At the ML-r²SCAN+U level, Co1 Mo4 Na1 O12 [No. 129] (remark: without LO-TO splitting) shows a highest Γ-point phonon frequency of 938 cm-1.